Estimates for ideal, clean interfaces

orthorhombic BaZnF4(110) with a hexagonal WB2(10-12) overlayer by ML-predicted r2SCAN+rVV10 (remark: this method failed a lab check: work of separation) -> work of separation (WoS) 1.31 J/m2
bcc Na(110) with a monoclinic Nb6C5(021) overlayer by ML-predicted r2SCAN+rVV10 -> work of separation (WoS) 1.32 J/m2
In(101)/ThO2(110) by ML-predicted r2SCAN+rVV10 (remark: this method failed a lab check: a work of adhesion's change between two substrates) -> interfacial cleavage energy 0.79 J/m2
monoclinic MnPS3(001) with a rhombohedral RbErO2(0001) overlayer by ML-predicted r2SCAN+rVV10 -> work of separation (WoS) 0.27 J/m2
ε-ZnO2H2(001) with a bcc V(110) overlayer by ML-predicted r2SCAN+rVV10 (remark: this method failed a lab check: work of separation) -> work of separation (WoS) 2.62 J/m2
face-centered cubic Ag(100) with an orthorhombic TiSi(110) overlayer by ML-predicted r2SCAN+rVV10 -> work of separation (WoS) 2.01 J/m2
C2/m Ni3Sn4(100) on Pnma ZrGe(110) by ML-predicted r2SCAN+rVV10 -> work of separation (WoS) 2.37 J/m2
orthorhombic NiGe(011) with a hexagonal Zr(10-10) overlayer by ML-predicted r2SCAN+rVV10 -> work of separation (WoS) 4.62 J/m2
InSe(0001) [P6_3/mmc] with an AlB2-type YSi2(10-11) overlayer by ML-predicted r2SCAN+rVV10 (remark: this method failed a lab check: work of separation) -> work of separation (WoS) 0.33 J/m2
monoclinic ZrO2(110) with a zircon-type TaBO4(110) overlayer by ML-predicted r2SCAN+rVV10 -> work of separation (WoS) 1.5 J/m2
antifluorite Li2O(111) with a cubic SrHg(111) overlayer by ML-predicted r2SCAN+rVV10 (remark: this method failed a lab check: work of separation) -> work of separation (WoS) 0.47 J/m2
MAX-phase V2GaC(0001) with a tetragonal TiAl3(001) overlayer by ML-predicted r2SCAN+rVV10 -> work of separation (WoS) 4.41 J/m2
tetragonal ZnSiAs2(110) with a cubic GaN(110) overlayer by ML-predicted r2SCAN+rVV10 -> work of separation (WoS) 1.09 J/m2
Cr(110) on Ni2Si(101) (Co2Si structure) by ML-predicted r2SCAN+rVV10 (remark: this method has passed no lab check, and failed one on pairs that react) -> interfacial cleavage energy 4.33 J/m2
hexagonal VB2(10-12) with a TiSi2(111) [Fddd] overlayer by ML-predicted r2SCAN+rVV10 -> work of separation (WoS) 3.42 J/m2
trigonal BaZnO2(0001) with a trigonal BaMg2P2(0001) overlayer by ML-predicted r2SCAN+rVV10 -> work of separation (WoS) 1.17 J/m2
cubic K2PtCl6(100) with a tetragonal Ba2SnO4(001) overlayer by ML-predicted r2SCAN+rVV10 -> work of separation (WoS) 0.29 J/m2
cubic TlBr(100) with a cubic PbTiO3(100) overlayer by ML-predicted r2SCAN+rVV10 -> work of separation (WoS) 0.51 J/m2
fcc Pd(110) with a L12 ThRh3(100) overlayer by ML-predicted r2SCAN+rVV10 -> work of separation (WoS) 4.24 J/m2
cubic Rb2Te(111) with an orthorhombic PtSi(100) overlayer by ML-predicted r2SCAN+rVV10 (remark: this method failed a lab check: work of separation) -> work of separation (WoS) 0.59 J/m2
Fm-3m Cu(110) on I-42d ZnSnP2(110) by ML-predicted r2SCAN+rVV10 (remark: this method failed a lab check: work of separation) -> work of separation (WoS) 1.97 J/m2
cubic Nb3Ge(100) with a monoclinic NbSb2(10-1) overlayer by ML-predicted r2SCAN+rVV10 -> work of separation (WoS) 2.57 J/m2
Fm-3m TiC(100) on P63mc GaN(10-10) by ML-predicted r2SCAN+rVV10 (remark: this method failed a lab check: work of separation) -> work of separation (WoS) 1.65 J/m2
Os(0001)/tetragonal zirconia-structured HfO2(001) by ML-predicted r2SCAN+rVV10 (remark: this method failed a lab check: a work of adhesion's change between two substrates) -> interfacial cleavage energy 1.57 J/m2
B2 YAg(100) with a γ′-Cu3Al(100) overlayer by ML-predicted r2SCAN+rVV10 -> work of separation (WoS) 2.84 J/m2
P-6m2 WN(0001) on Fd-3m Si(111) by ML-predicted r2SCAN+rVV10 (remark: this method failed a lab check: work of separation) -> work of separation (WoS) 4.05 J/m2
PbFCl-type LaSF(001) with a chalcopyrite MgGeP2(110) overlayer by ML-predicted r2SCAN+rVV10 -> work of separation (WoS) 0.77 J/m2
I4/mmm NbGa3(101) on Fm-3m Pt(111) by ML-predicted r2SCAN+rVV10 -> work of separation (WoS) 4.22 J/m2
orthorhombic BiTi8O7(010) with a rhombohedral Sb(0001) overlayer by ML-predicted r2SCAN+rVV10 -> work of separation (WoS) 0.94 J/m2
fcc Ac(110) with a hexagonal Mg(0001) overlayer by ML-predicted r2SCAN+rVV10 -> work of separation (WoS) 1.27 J/m2
tetragonal SnO2(110) with an AlB2-type YbSi2(11-20) overlayer by ML-predicted r2SCAN+rVV10 (remark: this method failed a lab check: work of separation) -> work of separation (WoS) 1.75 J/m2
monoclinic HfO2(11-1) with an α-Ta(110) overlayer by ML-predicted r2SCAN+rVV10 (remark: this method failed a lab check: work of separation) -> work of separation (WoS) 2.09 J/m2